# Approximate values from a learned model for known or invented materials

With ML-HSE06 with spin–orbit coupling, we obtain for the interface of In0.3125Ga0.6875As0.9375P0.0625 with In0.3125Al0.6875As0.625P0.375, (001) orientation, at the in-plane lattice constant of Al0.5Ga0.5As0.25Sb0.75 (remark: this method failed a lab check) a hole barrier from the first layer into the second of 0.41 eV.

With ML-HSE06 with spin–orbit coupling, we obtain for the interface of Cd0.875Zn0.125Se with Mg0.3125Hg0.6875S, (001) orientation, at the in-plane lattice constant of AlP (remark: this method failed a lab check) a hole barrier from the first layer into the second of 0.42 eV.

With ML-HSE06 with spin–orbit coupling, we obtain for the interface of InP with MgS0.25Se0.4375Te0.3125, (110) orientation, at the in-plane lattice constant of InP (remark: this method failed a lab check) a hole barrier from the first layer into the second of 0.62 eV.

Calculations on the interface of In0.5Al0.125Ga0.375As with AlSb0.4375As0.5625, (001) orientation, at the in-plane lattice constant of GaAs0.5Sb0.5 with ML-HSE06 with spin–orbit coupling (remark: this method failed a lab check) yield a hole barrier from the first layer into the second of 0.00 eV.

With ML-HSE06 with spin–orbit coupling, we obtain for GaAs0.4375Sb0.5625/Al0.8125Ga0.1875As on GaAs(001) (remark: this method failed a lab check) a hole barrier from the first layer into the second of 1.23 eV.

Calculations on ZnS0.25Se0.75/Al0.375Ga0.625As on In0.625Al0.3125Ga0.0625P(001) with ML-HSE06 with spin–orbit coupling (remark: this method failed a lab check) yield a hole barrier from the first layer into the second of -0.80 eV.

With ML-HSE06 with spin–orbit coupling, we obtain for the interface of Cd0.4375Zn0.5625S with Mg0.375Cd0.625S, (110) orientation, at the in-plane lattice constant of GaAs (remark: this method failed a lab check) a hole barrier from the first layer into the second of 0.23 eV.

Calculations on the interface of In0.375Al0.1875Ga0.4375N with Al0.9375In0.0625N, (0001) orientation, at the in-plane lattice constant of ZnO with ML-HSE06 with spin–orbit coupling (remark: this method failed a lab check) yield a hole barrier from the first layer into the second of 0.62 eV.

With ML-HSE06 with spin–orbit coupling, we obtain for the interface of Ga0.875In0.125As with AlSb0.6875As0.3125, (001) orientation, at the in-plane lattice constant of In0.54Al0.46As (remark: this method failed a lab check) a hole barrier from the first layer into the second of -0.03 eV.

With ML-HSE06 with spin–orbit coupling, we obtain for the interface of InP0.9375As0.0625 with AlP0.5As0.5, (110) orientation, at the in-plane lattice constant of GaAs (remark: this method failed a lab check) a hole barrier from the first layer into the second of 0.54 eV.

With ML-HSE06 with spin–orbit coupling, we obtain for the interface of In0.25Ga0.75As0.6875Sb0.3125 with Al0.75In0.25As, (001) orientation, at the in-plane lattice constant of InP (remark: this method failed a lab check) a hole barrier from the first layer into the second of 0.65 eV.

Calculations on the interface of CdSe0.5625S0.4375 with In0.125Al0.875As0.5625Sb0.4375, (001) orientation, at the in-plane lattice constant of GaSb with ML-HSE06 with spin–orbit coupling (remark: this method failed a lab check) yield a hole barrier from the first layer into the second of -1.11 eV.

Calculations on In0.25Ga0.75As0.625Sb0.375/In0.6875Al0.3125As on InP(001) with ML-HSE06 with spin–orbit coupling (remark: this method failed a lab check) yield a hole barrier from the first layer into the second of 0.50 eV.

Calculations on Al0.5Ga0.5As0.8125Sb0.1875/In0.0625Al0.6875Ga0.25As0.5625Sb0.4375 on ZnSe(001) with ML-HSE06 with spin–orbit coupling (remark: this method failed a lab check) yield a hole barrier from the first layer into the second of -0.27 eV.

Calculations on the interface of Mg0.5Cd0.5Te with Ga0.3125Al0.6875Sb, (001) orientation, at the in-plane lattice constant of ZnTe with ML-HSE06 with spin–orbit coupling (remark: this method failed a lab check) yield a hole barrier from the first layer into the second of -0.77 eV.

With ML-HSE06 with spin–orbit coupling, we obtain for the interface of GaSb0.0625As0.9375 with Zn0.8125Cd0.1875S0.3125Se0.6875, (001) orientation, at the in-plane lattice constant of GaAs (remark: this method failed a lab check) a hole barrier from the first layer into the second of 1.12 eV.